# Predictions of a model fitted to DFT for real and hypothetical materials (not first-principles results)

When Bi5AgS8 (C2/m, monoclinic) is calculated with ML-DFT-r2SCAN, the G is 14.0 GPa.
We ran ML-r2SCAN+rVV10 on Be2AgBS4 (Pmn2_1, orthorhombic) and found that its G is 49 GPa.
When HfAg2Rb2Se4 (C222, orthorhombic) is calculated with ML-r2SCAN+rVV10, the G is 13.2 GPa.
We ran ML-DFT-r2SCAN on Ga3Mg (Pmm2, orthorhombic) and found that its G is 15.5 GPa.
We ran ML-r2SCAN+rVV10 on Y7As20Se (R-3m) and found that its G is 40.8 GPa.
When SbGa2S4 (R-3m, rhombohedral) is calculated with ML-r2SCAN+rVV10, the G is 17.3 GPa.
When ScV5C6 (Cmcm, orthorhombic) is calculated with ML-DFT-r2SCAN, the G is 200 GPa.
We ran ML-r2SCAN+rVV10 on Tl2Au2P2Se6 (C2/m) and found that its G is 8.7 GPa.